Surrogate-model predictions

Within ML-predicted HSE06, the Ba_Hf-La_Hf complex in monoclinic HfO2 is found to have a binding energy associated with Ba_Hf(+1) + La_Hf(0) → Ba_Hf–La_Hf(+1) of 0.46 eV.